# Estimates from a network trained on simulations for possibly hypothetical materials (not simulated directly)

Task: estimate the ML-r2SCAN on a learned potential's paths result for barium diffusion via vacancies in BaCuO2 (space group Cmcm, orthorhombic) (ion charge: 2, path: the easiest).
Answer: migration barrier 1.40 eV

Task: estimate the ML-r2SCAN on a learned potential's paths result for migration of the tin interstitial in Mg5Sn4Bi (space group P4/mmm, tetragonal) (path: the easiest).
Answer: migration barrier 0.08 eV